Calculated results with some random noise added

Formula & Case & Functional & Remark & Result \\
\hline
α-aluminium oxide & F on the O site neighboring N on the O site (FO–NO) & approximate hybrid DFT (HSE06) & - & binding energy of the complex for F$_{\mathrm{O}}^{•}$ + N$_{\mathrm{O}}^{••}$ ⇌ (F$_{\mathrm{O}}$-N$_{\mathrm{O}}$)$^{•••}$ (positive if bound) -0.21 eV \\
monoclinic hafnium dioxide & N on the O site neighboring F in an interstitial position (N$_{\mathrm{O}}$–F$_{\mathrm{i}}$) & approximate hybrid DFT (HSE06) & N_O–F_i can rearrange into a lower defect; F_i can rearrange into a lower defect & binding energy of the complex for N$_{\mathrm{O}}$′ + F$_{\mathrm{i}}$′ ⇌ (N$_{\mathrm{O}}$-F$_{\mathrm{i}}$)′′ (positive if bound) -0.41 eV \\